Approximate values from a learned model for possibly hypothetical materials:

ML-r2SCAN predicts that ScMg2Si9 [#123] has a Drude plasma frequency of 5.9 eV.

ML-r²SCAN with HSE06's shift gives amorphous Ga48Y45In7 oxide (remark: a learned potential made the glass; this method failed a lab check) a predicted Tauc band gap of 4.1 eV.

ML-r²SCAN+rVV10 gives Ca8HfTi3Te16 [P-1] (at 300 K) a κ_lat without phonon-isotope scattering of 1.2 W m⁻¹ K⁻¹.

ML-r²SCAN+rVV10 predicts that Mg4Te3Br2 [#38] has an electron band mass of 0.3 m_0.

ML-r²SCAN+U gives RaHf2VO5 [Pm] an electron band mass of 0.9 m_0.

ML-r²SCAN+rVV10 gives In6SnAu2Se12 [#9] (remark: without LO-TO splitting) a highest phonon wavenumber at q = 0 (without LO–TO splitting) of 250 cm-1.

ML-r²SCAN+rVV10 gives RbKN2P [#69] an electron band mass of 0.9 m_0.

ML-r2SCAN predicts that the (010) surface of ordered Mg0.25Zn0.75O [#8] (from the bulk band edges) has an ionization potential of 6.0 eV.

ML-HSE06, on the structure from r²SCAN+rVV10 gives CsNa2BSe3 [P1] a high-frequency dielectric constant (HSE06) of 3.6.

ML-r2SCAN gives InCu9B8Se18 [I-4] an ε∞ (r2SCAN) of 9.

ML-HSE06 + SOC predicts that the junction between ZnCdTe (Zn content 62.5%) and Al0.9375Ga0.0625As0.0625Sb0.9375 on a (001) InP substrate (remark: this method failed a lab check) has a valence-band offset (Zn0.625Cd0.375Te minus Al0.9375Ga0.0625As0.0625Sb0.9375) of -0.3 eV.

ML-r²SCAN+rVV10 gives bilayer WRuS4 (remark: this method failed a lab check) a work of separation of 0.35 J/m2.

ML-r²SCAN+rVV10 gives Mg5BiSb2 [#71] a formation energy per atom of -0.3 eV atom⁻¹.

an ML model of the study of adsorption in HSE06+D4 (starting from r²SCAN+rVV10's structures) predicts that the (10-11) surface of SrPtAsO6 [#149] has a ΔE_ads(CO) at the HSE06-D4 level of -1.5 eV.

ML-r²SCAN+rVV10 predicts that ordered Mg0.5Cd0.5Se [#115] has a hole effective mass of 1.0 m_0.

ML-HSE06 predicts that the (112) surface of Eu(SH)Br [#119] (from the bulk band edges) has an ionization potential of 4.7 eV.

ML-HSE06 gives the point defect Ta_Y in yttrium orthotantalate (YTaO4) [#13] (remark: further charges may be stable) an acceptor level (0/-1) above Ev of 5.1 eV.

ML-r2SCAN predicts that HoCrPO [#194] has a rigidity modulus of 58 GPa.

ML-r²SCAN+rVV10 gives a-Al2O3-SnO2-ZnO (molar ratio 27.4:52.2:20.4) (remark: a learned potential made the glass) a Young's modulus E of 138 GPa.

ML-r²SCAN+rVV10 gives C16H32Cl8O4PtSe4 [#2] a formation energy per atom of -0.3 eV atom⁻¹.

ML-r2SCAN predicts that the point defect V_I^{0} in Dy2SI4 [#15] (I-rich limit) has a formation energy E_f of 3.3 eV.

ML-r²SCAN+rVV10 predicts that Tc2OsN [P-6m2] has a formation energy per atom of -0.2 eV atom⁻¹.

ML-r²SCAN+rVV10 predicts that the (100) surface of ordered Ca3Mg4.5Cd2.5 [#100] has a work function φ of 3.3 eV.

ML-r²SCAN+rVV10 gives the (111) surface of SiPF7 [#31] a γ_surf of 0.1 J/m2.